ML-r²SCAN+rVV10 with HSE06 band edges predicts that Sb(0001) on Zr-ended CaZrO3(010) (orthorhombic perovskite structure) has an electron barrier of 3.02 eV.
ML-r²SCAN+rVV10 gives amorphous aluminum lanthanum boron oxide (Al₀.₆₂La₀.₂₄B₀.₁₄O₁.₅) (remark: a learned potential made the glass) a formation energy of -3.30 eV/atom.
an ML model of a learned potential predicts that a-Si-Sr-O-N (cation ratio Si:Sr = 78:22, N/(N+O) = 0.37) has a density of 3.09 g/cm³.
ML-HSE06 gives amorphous aluminum silicon scandium oxide (Si/(Al+Si+Sc) = 0.14, Sc/(Al+Si+Sc) = 0.06) (remark: a learned potential made the glass) an estimated gap with tail states of 5.42 eV.
ML-r²SCAN+rVV10 predicts that C₄H₅N₃O₂ [P2₁/c] has a hole mass of 5.9 m_e.
ML-r²SCAN+rVV10 predicts that ZnInBi [F4̄3m] has a bulk modulus of 46.6 GPa.
ML-r²SCAN with hybrid band edges predicts that the interface between a-Nd₀.₈Y₀.₂O₁.₅ and 4H-SiC (remark: a learned potential made the glass; this method failed a lab check; 4f levels left out) has an electron barrier of -0.25 eV.
ML-r²SCAN+rVV10 predicts that 2L-AgTe (remark: this method failed a lab check) has a work of separation of 0.366 J/m².
ML-r²SCAN+D3 gives a-Ge–As–Te (18 at.% Ge, 45 at.% As and 37 at.% Te) (remark: a learned potential made the glass) a formation energy of 0.10 eV/atom.
ML-r2SCAN gives a (213̄0) slab of BaAg₄Zn₆ [P6̄m2] a surface energy of 0.82 J/m².
ML-r2SCAN predicts that a (001) slab of Ba₃Ag₇In₄ [C2/m] has a surface energy of 0.61 J/m².
ML-r2SCAN predicts that Mg₁₂IrIn₆ [R3̄] has an estimated band gap of 0.00 eV.